At the ML-HSE level, LiIO3 [Pmn21] shows an ε_inf of 3.3.
At the ML-r²SCAN level, Ca6Nb2O11 [P1] shows an ε_inf of 3.8.